Machine-learning estimates for real and hypothetical materials (not simulated directly).

[ML-r²SCAN+rVV10] Rb2AuBr4 (P4/mmm): predicted band gap with spin-orbit coupling = 0.46 eV
[ML-r²SCAN] PaV6Ga4Co5 (#123): reflectance (650 nm) = 57.6 %
[ML-r²SCAN+U and HSE06] CoCr2SeS3 (#157): highest polar longitudinal frequency = 377 cm-1
[ML-r²SCAN+rVV10] amorphous Nb2O5–La2O3–Y2O3–TiO2 (33.3 mol% Nb2O5, 19.7 mol% La2O3, 17.9 mol% Y2O3, 29.1 mol% TiO2) (remark: a learned potential made the glass): mean coordination of the cations = 6.36
[ML-r²SCAN] Ta2GaSi (#194): sunlight absorbed by an opaque piece = 47.8 %
[ML-r²SCAN] Ni6In2N (#225): interband ε2 (1 eV) = 28.0
[ML-r²SCAN] Mg2Au4Te3In (#115): least unscreened plasma energy over polarisations = 1.84 eV
[ML-r²SCAN] AcN (#186): largest shear thickness coupling k2 = 34.7 %